Properties predicted by machine learning

SrAlSiO₄F [C2/c]; ML-r2SCAN meta-GGA (remark: without LO-TO splitting); highest zone-center phonon 1003 cm⁻¹
Y₅In₅Te₃Se₂O₃₀ [P1]; ML-PBE0 (remark: without LO-TO splitting); highest zone-center phonon 863 cm⁻¹
TlSi₇As₃O₁₅ [Cmce]; ML-r2SCAN+U (remark: without LO-TO splitting); highest zone-center phonon 1220 cm⁻¹
Mg₄Sn₃Se₈S [P1]; ML-r2SCAN meta-GGA (remark: without LO-TO splitting); highest zone-center phonon 315 cm⁻¹
Zn3CdGa4Ag4Te12 [P312]; ML-r2SCAN+rVV10 (remark: without LO-TO splitting); highest zone-center phonon 221 cm⁻¹
CuZn₃Fe₈O₁₆ [C2]; ML-r2SCAN+U (remark: without LO-TO splitting); highest zone-center phonon 658 cm⁻¹
Na₃Ag₅Cl₈ [R3̄m]; ML-r2SCAN meta-GGA (remark: without LO-TO splitting); highest zone-center phonon 220 cm⁻¹
HgFeF₅ [P2₁/c]; ML-r2SCAN+U (remark: without LO-TO splitting); highest zone-center phonon 582 cm⁻¹
BiCu₃S₃ [P1]; ML-r2SCAN+rVV10 (remark: without LO-TO splitting); highest zone-center phonon 342 cm⁻¹
Ta₂NbSb₃F₃₀ [P6₃]; ML-r2SCAN+rVV10 (remark: without LO-TO splitting); highest zone-center phonon 809 cm⁻¹
Mg₅O(PO₄)₃ [P6₃/m]; ML-r2SCAN meta-GGA (remark: without LO-TO splitting); highest zone-center phonon 1185 cm⁻¹
Mg₂InTaO₆ [R3]; ML-r2SCAN meta-GGA (remark: without LO-TO splitting); highest zone-center phonon 770 cm⁻¹